Estimates, from a fitted model

ML-estimated coefficient of linear thermal expansion [ppm/°C]
Sm4Te3O4: 13.2
TiS0.8N0.2: 11.6
Mn2Sb0.97Bi0.03: 31.0
Ta0.6Fe0.4 (P6_3/mmc, hexagonal): 7.7
Cr0.2Fe1.8N0.658C0.262 (P-31m, trigonal): 13.1
NdSiGe: 13.6
AgSn4: 21.3
Si0.8Ge0.2O2: 11.2
Sb2RuPt: 10.3
LuSbSe3: 12.6
Ca2CSe0.1S3.9: 15.1
Bi2CoO4: 11.3
TiC0.03N0.97 (Fm-3m, cubic): 9.2
CaO10W3: 6.1
Ca0.8Co0.2O: 13.4
Si3GeC2: 3.6
Zr2ScS (P63/mmc): 9.6
Ca0.65Fe0.35O: 12.2
Er2TaCl11: 24.8
Cs4FeS3: 28.2
Fe1.6Cr0.4B: 10.1
LiCaSb (F-43m, cubic): 18.2
Ba2Sb2O2S3: 15.3